Machine-learning estimates, not calculations

At the estimated r²SCAN+rVV10 level, AuCu3-type TmIn$_3$ (100)/tetragonal TiSb$_2$ (101) shows a work of separation of 1.69 J/m². At the estimated r²SCAN+rVV10 level, tetragonal Ta$_2$Se (001)/monoclinic Ta$_2$Se$_3$ (10$\bar{1}$) shows a work of separation of 0.48 J/m². According to estimated r²SCAN+rVV10, tetragonal HfH$_2$ (112)/orthorhombic CsCuO (100) (remark: this method failed a lab check: work of separation) has a work of separation of 1.55 J/m². At the estimated r²SCAN+rVV10 level, L12 CuAu$_3$ (100)/tetragonal Hf$_3$Te$_2$ (001) shows a work of separation of 1 J/m². According to estimated r²SCAN+rVV10, monoclinic TaSe$_3$ (001)/antifluorite Na$_2$O (111) (remark: this method failed a lab check: work of separation) has a work of separation of 0.47 J/m². At the estimated r²SCAN+rVV10 level, C49 ZrSi$_2$ (010)/orthorhombic Y$_3$TaO$_7$ (010) (remark: this method failed a lab check: work of separation) shows a work of separation of 1.48 J/m². According to estimated r²SCAN+rVV10, cubic RbCl (100)/rhombohedral KErTe$_2$ (10$\bar{1}$4) has a work of separation of 0.47 J/m². According to estimated r²SCAN+rVV10, Pm-3m HoRh(100) on I41/amd HfSiO4(101) (remark: this method failed a lab check: work of separation) has a work of separation of 2.14 J/m².